These calculated values have been blurred a little, so none is exact

- alpha-tin(II) oxide in P4/nmm, (H_i + Y_Sn) complex: approximate hybrid DFT (HSE06) (remark: at or just beyond a band edge in HSE06) (2+/0) thermodynamic transition level above the valence band edge -0.28 eV
- C-type yttrium(III) oxide, (Si_Y + Ge_Y) complex: approximate hybrid DFT (HSE06) binding energy of the complex for (Ge_Y-Si_Y)^{2-} from Ge_Y^{1-} + Si_Y^{1-} (isolated defects minus complex) 0.8 eV
- monoclinic hafnium dioxide, (H_i + Ti_Hf) complex: approximate hybrid DFT (HSE06) binding energy of the complex for (Ti_Hf-H_i)^{1+} from Ti_Hf^{0} + H_i^{1+} (isolated defects minus complex) 0.02 eV
- rhombohedral lithium metatantalate in R3c, interstitial Ag diffusion, q = +1: approximate DFT (r2SCAN) 3D migration barrier 1.96 eV
- 4H-carborundum, (C_i + Al_Si) complex: approximate hybrid DFT (HSE06) binding energy of the complex for (Al_Si-C_i)^{0} from Al_Si^{1-} + C_i^{1+} (isolated defects minus complex) 0.71 eV
- rutile tin(IV) oxide, (V_O + Ta_Sn) complex: approximate hybrid DFT (HSE06) (3+/1+) thermodynamic transition level above the valence band edge 2.36 eV
- low quartz (silicon(IV) oxide), (Na_i + Sn_Si) complex: approximate hybrid DFT (HSE06) binding energy of the complex for (Sn_Si-Na_i)^{0} from Sn_Si^{1-} + Na_i^{1+} (isolated defects minus complex) 1.52 eV
- indium gallium zinc oxide (InGaZnO4) in P2/m, (Zn_Ga + Sn_Ga) complex, alloy in an ordered configuration: approximate hybrid DFT (HSE06) binding energy of the complex for (Sn_Ga-Zn_Ga)^{1+} from Sn_Ga^{1+} + Zn_Ga^{0} (isolated defects minus complex) 0.02 eV
- beta-trisilicon tetranitride in P63/m, (Mg_Si + Mg_Si) complex: approximate hybrid DFT (HSE06) (remark: the host may rearrange around Mg_Si–Mg_Si(0); the host may rearrange around Mg_Si–Mg_Si(-1)) (0/1-) thermodynamic transition level above the valence band edge 0.96 eV
- CuAu-type In0.5Ga0.5As, (Te_As + Te_As) complex, alloy in an ordered configuration: approximate hybrid DFT (HSE06) binding energy of the complex for p-type limit, E_F = E_v (isolated defects minus complex) -0.45 eV
- cubic scandium(III) oxide in Ia-3, (Al_Sc + Al_Sc) complex: approximate hybrid DFT (HSE06) binding energy of the complex for (Al_Sc-Al_Sc)^{0} from Al_Sc^{0} + Al_Sc^{0} (isolated defects minus complex) 0.02 eV
- Ga2O3 in C2/m, Ar migration by the interstitial mechanism, β-phase, charge 0: approximate hybrid DFT (HSE06) migration barrier E_m in the [0 1 0] direction 0.41 eV
- orthorhombic yttrium(III) fluoride in Pnma, interstitial Br diffusion, q = -1: approximate hybrid DFT (HSE06) E_m in the (1 0 0) plane 1.32 eV
- aluminium nitride (AlN), (Y_Al + Si_Al) complex: approximate hybrid DFT (HSE06) binding energy of the complex for neutral defects (isolated defects minus complex) 0.31 eV
- α-aluminium oxide in R-3c, (Cu_i + Ga_Al) complex: approximate hybrid DFT (HSE06) (remark: the host may rearrange around Ga_Al–Cu_i(-1); the host may rearrange around Cu_i(-1)) binding energy of the complex for (Ga_Al-Cu_i)^{1-} from Ga_Al^{0} + Cu_i^{1-} (isolated defects minus complex) 1.72 eV
- ordered Hf0.5Zr0.5O2 in Pc, (H_i + W_Hf) complex, alloy in an ordered configuration: approximate hybrid DFT (HSE06) (3+/2+) thermodynamic transition level below the conduction band edge 2.57 eV
- indium monophosphide (InP), point defect V_In: approximate hybrid DFT (HSE06) (remark: v_In can rearrange into a lower defect) (2-/3-) thermodynamic transition level below the conduction band edge 0.03 eV
- gallium mononitride (GaN), (S_N + O_N) complex: approximate hybrid DFT (HSE06) (2+/0) thermodynamic transition level above the valence band edge 2.73 eV
- zinc monoxide (ZnO), (Sn_Zn + Cl_O) complex: approximate hybrid DFT (HSE06) binding energy of the complex for neutral defects (isolated defects minus complex) -0.35 eV
- diamond-cubic Ge in Fd-3m, C on Ge's site next to C on Ge's site: approximate hybrid DFT (HSE06) (1-/2-) thermodynamic transition level above the valence band edge 0.63 eV
- elemental silicon (Si), (F_i + Bi_Si) complex: approximate hybrid DFT (HSE06) binding energy of the complex for (Bi_Si-F_i)^{2+} from Bi_Si^{1+} + F_i^{1+} (isolated defects minus complex) -0.48 eV
- anatase titanium(IV) oxide in I41/amd, vacancy-mediated N diffusion on the O sublattice, q = +1: approximate DFT (r2SCAN) (remark: The lowest form's or the saddle's largest moves, in the smaller cell and then in HSE06, add up to over 0.8 Å, so HSE06's value is less sure) migration barrier E_m in the [0 1 0] direction 1.44 eV
- orthorhombic disilicon dinitride oxide in Cmc21, interstitial Co diffusion, q = 0, unpaired electrons: 1: approximate hybrid DFT (HSE06) migration barrier E_m in the [0 0 1] direction 0.27 eV
- monoclinic zirconium oxide in P21/c, (Ta_Zr + Ga_Zr) complex: approximate hybrid DFT (HSE06) (remark: some electrons of Ga_Zr–Ta_Zr(-3) may be the host's own) (1-/3-) thermodynamic transition level above the valence band edge 5.08 eV